SrCoTeO5 (C2/c) was studied in ML-r2SCAN+U and HSE06, where its ion-clamped dielectric constant equals 3.56.
RbO2 (Pnnm) was studied in ML-HSE06, on the structure from r2SCAN, where its ion-clamped dielectric constant equals 2.18.
MgTl2ZnF8 (C2/c) was studied in ML-HSE06, where its ion-clamped dielectric constant equals 2.74.
PbSi2O6 (P-31m) was studied in ML-r2SCAN, where its ion-clamped dielectric constant equals 4.83.